These calculated values have been blurred a little, so none is exact

Calculations on Ca substituting for Al next to Y substituting for Al in wurtzite AlN with approximate HSE06 yield a +1/0 thermodynamic level (from VBM) of 0.41 eV.
With approximate HSE06, we obtain for Se at a site normally held by S immediately neighbouring F occupying one S site in molybdenite (MoS2) (P63/mmc) (remark: F_S–Se_S(0) has its parts in two layers; F_S–Se_S(-1) has its parts in two layers) a 0/-1 charge-state transition energy above the VBM of 1.44 eV.
Calculations on C on O's site next to Mg on Ga's site in β-Ga2O3 with approximate HSE06 (remark: the host may rearrange around C_O–Mg_Ga(+1)) yield a ε(+2/+1) above the valence band maximum of 2.76 eV.
With approximate HSE06, we obtain for a hydrogen atom at an interstitial site beside a hydrogen atom at an interstitial site in hafnon, HfSiO4 a thermodynamic +2/0 level above the valence band of 3.68 eV.
With approximate HSE06, we obtain for N on the O sublattice and Al substituting for Si side by side in ZrSiO4 (I41/amd) (remark: Al_Si–N_O(+4) has rearranged away from the named sites) a ε(+4/+3) referenced to the valence band edge of 2.09 eV.
Calculations on calcium replacing a hafnium atom next to a N_O substitution in monoclinic HfO2 with approximate HSE06 (remark: the host may rearrange around Ca_Hf–N_O(+5); Ca_Hf–N_O(+5) may not be converged; the host may rearrange around Ca_Hf–N_O(+4); Ca_Hf–N_O(+4) may not be converged) yield a transition level above valence band (+5/+4) of -0.11 eV.
With approximate HSE06, we obtain for Ti on Mg's site in rock-salt MgO a +2/+1 thermodynamic level (from VBM) of 3.09 eV.
With approximate HSE06, we obtain for a Cd atom occupying a Ga site paired with Zn replacing a Ga atom in hexagonal GaN a position of the -1/-2 level above the VBM of 1.3 eV.
Calculations on a C_Si substitution paired with substitutional O on the N sublattice in beta-Si3N4 (P63/m) with approximate HSE06 yield a ε(0/-1) − E_V of 4.58 eV.
With approximate HSE06, we obtain for Ti at a Zr site paired with Y in place of one Zr atom in monoclinic ZrO2 a thermodynamic -1/-2 level above the valence band of 3.77 eV.
Calculations on a complex of a Ga atom occupying a Zn site and Sn on the Zn site in wurtzite ZnO with approximate HSE06 yield a transition level above valence band (+3/+1) of 2.3 eV.
Calculations on the first-neighbour pair formed by a vacant O site and the La-on-Hf substitution in HfZrO4 (Pc) (an ordered alloy) with approximate HSE06 yield a E(0/-1) − E_VBM of 4.47 eV.
With approximate HSE06, we obtain for a vacancy on the O site in ceria (CeO2) (Fm-3m) (remark: a lower state of v_O(0) may be missing; a lower state of v_O(+1) may be missing) a (+1/0) level measured from the valence band maximum of 2.83 eV.
Calculations on the 1NN complex of the V_Si defect with the Ge_Si substitutional defect in diamond cubic Si (Fd-3m) with approximate HSE06 (remark: the host may rearrange around Ge_Si–v_Si(-2)) yield a -1/-2 level relative to the VBM of 1.08 eV.
With approximate HSE06, we obtain for C replacing a Ge atom paired with a V_Ge vacancy in germanium a transition level above valence band (-1/-2) of 0.36 eV.
Calculations on a La atom occupying an Al site beside Ga at an Al site in sapphire (Al2O3) with approximate HSE06 yield a thermodynamic +2/+1 level above the valence band of 0.53 eV.